Surrogate-model predictions

surrogate HSE run on zinc oxide [P63mc], Au hopping between interstitial positions, wurtzite, 3+ charge state finished: migration barrier = 1.36 eV
ML-HSE run on ordered Si0.5Ge0.5 [F-43m], Mg hopping between interstitial positions, ordered zinc-blende, neutral charge state finished: migration barrier = 1.37 eV
ML-r²SCAN run on yttrium fluoride [Pnma], Ta hopping between interstitial positions, orthorhombic, 2+ charge state finished: migration barrier = 1.69 eV
ML-predicted HSE run on alumina [C2/m], Ge hopping between interstitial positions, θ-phase, 2- charge state finished: migration barrier = 1.03 eV
ML-r²SCAN run on hafnium oxide [P21/c], N hopping between interstitial positions, monoclinic, 3+ charge state finished: migration barrier = 1.87 eV
ML-predicted HSE run on BeO [P63mc], In migration by the interstitial mechanism, wurtzite, charge +1 finished: migration barrier = 1.05 eV
ML-predicted r²SCAN run on tantalum carbide [Fm-3m], vacancy-assisted diffusion of substitutional Mn on C sites, rock-salt finished: migration barrier = 4.15 eV
ML-estimated r²SCAN run on aluminum nitride [P63mc], As hopping between interstitial positions, wurtzite, 3+ charge state finished: migration barrier = 1.7 eV
ML-r²SCAN run on zirconia [P21/c], Re hopping between interstitial positions, monoclinic, 1+ charge state finished: migration barrier = 3.17 eV
surrogate r²SCAN run on lithium tantalate [R3c], Ni hopping between interstitial positions, rhombohedral, 1+ charge state finished: migration barrier = 1.17 eV
estimated r²SCAN run on YAG [Ia-3d], Ba hopping between interstitial positions, garnet, 2+ charge state finished: migration barrier = 1.22 eV
estimated HSE run on YOF [R-3m], S migration by the interstitial mechanism, rhombohedral, charge 0 finished: migration barrier = 1.09 eV